Estimated by a model fitted to DFT

Task: estimate the ML-predicted r2SCAN+rVV10 result for R-3m PdCoO2(01-15) on Fm-3m HgPo(110).
Answer: work of separation W_sep 1.9 J/m2